Estimates, from a fitted model

# ML-estimated band gap [electron-volts]; ML-estimated incompressibility [GPa]; ML-estimated thermal conductivity [W/(m K)]; ML-estimated Debye temperature [K]; ML-estimated dielectric constant
CsHoMgTe3 2.11, 20.0, 0.8, 149, 11.2
GaTa3.3Zr0.7Se8 0.09, 85, 1.1, 227, 18.9
Cmce Ni3Ta2O8 3.27, 182, 4.1, 474, 13.8
InBr0.06Cl2.94 4.87, 14.5, 1.3, 168, 6.6
monoclinic Bi2FeMnO6 (P21/c, no. 14) 1.38, 103, 2.1, 317, 42.9
KRb2EuCl6 3.00, 17.7, 1.1, 164, 5.9
Cs8PbO6 2.02, 27.0, 0.62, 140, 11.3
Al0.1Cd0.88Sb0.12Te0.9 1.35, 40.2, 1.1, 165, 11.7
RuS1.27O0.7 1.43, 203, 11, 505, 15.9
K2In3CuSe5.8S0.2 1.62, 26.6, 0.78, 181, 10.2
Ga0.41Sb1.59Te0.06 0.49, 40.5, 1.4, 204, 29.1
BaSn3O4 2.29, 38.1, 2.4, 248, 13.8
Zn3Sn1.2Sb1.8Se8 1.44, 30.4, 0.80, 195, 23.0
Gd4AlSbS9 2.32, 64, 0.76, 270, 19.2
Li3NbClO4 4.96, 51, 2.1, 423, 7.8
GdGaSn2Se5 1.20, 43.5, 0.60, 202, 28.2
KBaY5O9 5.23, 113, 1.8, 434, 17.5
LaBiCo2O6 0.92, 146, 3.0, 385, 30.2
V0.14As1.86P2GeO14 3.76, 42.6, 3.9, 433, 6.2
Mg0.53Fe0.47O 2.83, 157, 8, 638, 12.7
La1.96Eu0.04VNiO6 0.51, 154, 2.2, 415, 23.0
Zr0.12Ti0.88S3 1.08, 47.1, 3.1, 329, 13.4
Ba2EuTaO6 3.83, 132, 3.1, 359, 36.1
Ba2ZnSO6 5.51, 86, 2.0, 347, 13.5
InO6SbCa2 4.03, 159, 3.8, 508, 15.0
Cs4HgTe0.4Se3.6HO0.5 1.71, 15.4, 0.32, 115, 8.9
orthorhombic SrMgSe2 (Pmc21, no. 26) 3.37, 47.7, 2.0, 267, 11.4
Cd3(SBr)2 2.74, 33.6, 0.9, 175, 11.2
Al0.88Ga0.12N 5.58, 205, 25, 881, 9.3
Hf0.95Si0.05O2 5.94, 213, 5.3, 477, 18.8
Ni4SeBr6 1.82, 25.6, 2.2, 182, 6.7
Pbca Au0.92Ni0.08Si2 0.68, 115, 12, 313, 22.1